Properties predicted by machine learning for materials that may not exist:

compound, space group, system, method, γ_surf [J m-2]
TcCoGa, I4mm, (001) surface plane, ML-DFT (r2SCAN), 1.93